All values below are estimates from a machine-learned model of what the named method would give, not calculations or measurements. Some random noise has been added.

Entry for the In(101)/TaN(110) (rock salt structure) interface with an amount of O equivalent to 1.09 ML (remark: this method has passed no lab check, and failed one on pairs that react): ML-estimated r2SCAN+rVV10 film-substrate work of separation (including relaxation, with the impurity remaining on the surface where it is more stable) = 0.6 J m-2.
The ML-estimated r2SCAN prediction for the separation energy per unit area (after relaxation, impurity kept on the side that minimizes the energy) of the interface between Cr(110) and N-terminated TaN(0001) (tungsten carbide structure) containing 7.4 Mg atoms per square nanometre (remark: not checked against measurements) is about 2.0 J m-2.
What does ML-estimated r2SCAN give for the relaxed film-substrate work of separation of Ni(111) bonded to Hf-terminated SrHfO3(010) (orthorhombic perovskite type) with 10.0 Cl atoms per square nanometre in between (remark: not checked against measurements)? 0.4 J m-2.
Estimated relaxed interfacial work of separation for W(110) on LaPO4(010) (monazite type) with a sheet density of 7.0e14 N atoms per cm² between them (remark: not checked against measurements) (ML-estimated r2SCAN): about 0.5 J m-2.
In this work, the relaxed separation work (lower of the values for leaving the impurity on the film or on the substrate) for Cu(111) on V2O5(001) (shcherbinaite type) with Zr at an areal density of 11.0 nm^-2 trapped beneath the film (remark: this method failed a lab check: a work of adhesion's change between two substrates) at the ML-estimated r2SCAN+rVV10 level is 2.7 J m-2.
The ML-estimated r2SCAN value of the work of separation (relaxed, with the impurity staying on whichever surface gives the lower energy) for the Sn(100)/Hf-terminated HfB2(0001) (aluminium diboride type) boundary decorated with a sheet density of 8.8e14 S atoms per cm² (remark: not checked against measurements) is about 0.2 J m-2.
